an amorphous SiO<sub>2</sub>/HfO<sub>2</sub> stack with an oxide layer whose cations are 75% phosphorus and 25% titanium was studied in ML-r²SCAN (remark: a learned potential made the glass; this method failed a lab check; the HfO2 is largely crystalline), where its threshold voltage shift equals -0.42 V.

melt-quenched amorphous In<sub>24</sub>Sb<sub>36</sub>Se<sub>40</sub> (at.%) was studied in ML-r²SCAN (remark: a learned potential made the glass), where its ε(0) equals 34.

Within ML-r²SCAN, the (10-11) surface of BiSF (R-3m) is found to have a valence band maximum below the vacuum level of 5.9 eV.

AgGa<sub>4</sub>P<sub>3</sub>Se<sub>2</sub>(102) (Pnma) was studied in ML-r2SCAN+rVV10, where its valence band maximum below the vacuum level equals 5.4 eV.

Within ML-r²SCAN, BaLa6Sn6GeO21 (C2/c) is found to have an effective mass of electrons of 1.0 m0.

Within ML-r2SCAN+rVV10 with HSE06 band edges, the cubic Mg<sub>3</sub>NF<sub>3</sub>(100)/tetragonal InGaAs<sub>2</sub>(001) [zincblende (100)] interface, fit 2 is found to have a valence band offset of Mg<sub>3</sub>NF<sub>3</sub> with respect to InGaAs<sub>2</sub> of -2.5 eV.

Within ML-r²SCAN, MgCrRhS<sub>4</sub> (Imma) (remark: without LO-TO splitting) is found to have a top zone-centre optical mode of 393 cm-1.

CdBe<sub>3</sub>Te<sub>4</sub> (R3m) was studied in ML-r²SCAN, where its estimated bandgap energy equals 1.7 eV.

AgAu(SeS<sub>4</sub>)<sub>2</sub> (R-3) was studied in ML-r²SCAN, where its ΔE<sub>f</sub> equals 0.0 eV/atom.

Within ML-r²SCAN, Ca<sub>5</sub>Mg<sub>4</sub>(AsO<sub>4</sub>)<sub>6</sub> (I4<sub>1</sub>22) is found to have a ΔE<sub>f</sub> of -2.4 eV/atom.

Within ML-r²SCAN, Sr<sub>2</sub>AsCl(001) (I4<sub>1</sub>/amd) is found to have a specific surface energy of 0.4 J m-2.

Within ML-r²SCAN, amorphous Ta47Ti27Bi26 oxide (remark: a learned potential made the glass) is found to have an ε(0) of 25.